Machine-learning estimates for real and hypothetical materials.

compound; space group; functional; formation energy per atom [eV/atom]
monoclinic Rb3Bi2ScS6; P21/c, #14; ML-r2SCAN+rVV10; -1.28